Surrogate-model predictions

At the ML-estimated r2SCAN+rVV10 level, hexagonal Ru(10-10)/orthorhombic SiS$_2$(010) (remark: this method failed a lab check: work of separation) shows a work of separation of 1.98 J/m².
At the ML-estimated r2SCAN+rVV10 level, tetragonal CoSn$_2$(101)/hexagonal Nb$_5$N$_6$(10-10) shows a work of separation of 2.5 J/m².